ML estimates for real and hypothetical materials (not first-principles results):

Al6ScLaB8Se24 (No. 155)
functional: ML-HSE06
electronic permittivity: 5.55